ML-r²SCAN+rVV10 and HSE06 predicts that CsYSiS4 (P21) has a static permittivity of 8.6.
ML-RPBE gives the (11-22) surface of La2H2TeS (P-3m1) an adsorption energy of S by RPBE of -0.56 eV.
ML-r2SCAN meta-GGA gives the (101̄3) face of TiMo₂C₃ (P6₃/mmc, No. 194) a work function of 4.18 eV.
ML-r2SCAN meta-GGA gives a-Si₀.₄₈Al₀.₃₃Y₀.₁₉O₁.₇₄ (remark: a learned potential made the glass) a predicted gap with tail states of 4.61 eV.
ML-HSE06 hybrid DFT gives Li3TcO4Te (P213) a predicted band gap of 2.63 eV.
ML-HSE06+SOC predicts that the In₀.₈₇₅Al₀.₁₂₅P₀.₃₁₂₅Sb₀.₆₈₇₅/In₀.₃₇₅Al₀.₆₂₅Sb interface, coherently strained to (001)-oriented AlSb (remark: this method failed a lab check) has a hole barrier from the first layer into the second of 0.02 eV.
ML-r2SCAN meta-GGA gives ScIrIn₂ (Cmcm, No. 63) a plasma frequency of 4.23 eV.
ML-r2SCAN meta-GGA gives Mg₅Mn₄ (C2/m, No. 12) a plasma frequency of 2.95 eV.
ML-r2SCAN meta-GGA predicts that a neutral S vacancy in AgMnS2 (I-42d) (S-rich) has a defect formation energy of 1.60 eV.
ML-r2SCAN meta-GGA predicts that amorphous ZrO₂ covered by Ag₃Sr, with 7 interfacial O atoms per nm² (remark: a learned potential made the glass; this method failed a lab check) has an effective work function of 4.38 eV.
ML-r²SCAN on a learned potential's paths gives migration of the Cd interstitial in Cd₄TeS₃ (P4̄3m, No. 215) (ion charge: 2, path: the easiest) a migration barrier of 0.44 eV.
ML-r²SCAN with HSE06's shift gives a-Na₀.₆₁Al₀.₂Zr₀.₁₉O₀.₉₉ (remark: a learned potential made the glass; this method failed a lab check) a predicted Tauc gap of 4.71 eV.